# Surrogate-model predictions for materials that may not exist

Calculations on tetragonal Pt1 Ti5 Zn4 (P4/mmm) with ML-r2SCAN yield an elastic constant C11 of 167 GPa.
Calculations on amorphous Nb72Se28 oxynitride with 24% N with ML-r2SCAN+rVV10 (remark: a learned potential made the glass) yield a mean cationic coordination number ⟨CN⟩ of 5.10.
Calculations on a-Hf0.78B0.22O1.89 with ML-r2SCAN+rVV10 (remark: a learned potential made the glass) yield an average bond length of 2.026 Å.
Calculations on triclinic Ga1 Nb1 Ru2 (P-1) with ML-r2SCAN yield a plasmonic quality factor −ε1/ε2 at 633 nm of 0.00.